Learned estimates of DFT results for possibly hypothetical materials

Calculations on KGdP4O12 [P21] with ML-DFT (r2SCAN) yield a static ε<sub>r</sub> of 6.7.
Calculations on SrIr2Zn2 [I4/mmm] with ML-DFT (r2SCAN) yield a formation enthalpy of -0.30 eV/atom.
Calculations on Ti<sub>2</sub>V<sub>2</sub>As<sub>3</sub>W<sub>2</sub>N<sub>3</sub> [P3, No. 143] with ML-DFT (r2SCAN) yield a formation enthalpy of -0.92 eV/atom.
Calculations on a NbGa<sub>3</sub>/α-Ga<sub>2</sub>O<sub>3</sub>(0001) Schottky junction with ML-r²SCAN with HSE06 band edges (remark: this method failed a lab check) yield an n-type SBH of 0.96 eV.
With ML-r²SCAN+rVV10, quasi-harmonic to first order, we obtain for BaCsP [P6<sub>3</sub>/mmc, No. 194] an α<sub>V</sub>/3 at room temperature (r2SCAN) of 21.1 ppm/°C.
With ML-r²SCAN+rVV10, we obtain for Al<sub>21.4</sub>Si<sub>8.3</sub>Sr<sub>8.3</sub>Hf<sub>5.7</sub>O<sub>32.1</sub>N<sub>24.2</sub> glass (remark: a learned potential made the glass) a mass per unit volume of 4.35 g/cm^3.
With ML-DFT (r2SCAN), we obtain for CdHf<sub>4</sub>C<sub>3</sub> [P31m, No. 157] a predicted bandgap energy of 0.00 eV.
With ML-DFT (r2SCAN), we obtain for a (11-21) slab of ZnAuCu<sub>6</sub> [P-6m2, No. 187] a workfunction of 4.74 eV.